Rough figures, taken from calculations and perturbed at random

approximate DFT-HSE06 gives S on O's site next to Ta on Hf's site in monoclinic HfO2 (space group P21/c) (remark: a level of S_O–Ta_Hf may be missing) a complex binding energy (positive = bound) for neutral pair from neutral constituents of 0.13 eV. approximate DFT-HSE06 gives Ca on Al's site next to Mg on Al's site in wurtzite AlN (space group P63mc) a complex binding energy (positive = bound) for neutral pair from neutral constituents of 0.57 eV.